Approximate values from a learned model for materials that may not exist (not calculations):

Q: What does ML-r²SCAN give for monoclinic La4Mg4Ag2Pd21 (space group P21/c)?
A: The rigidity modulus is 39.3 GPa.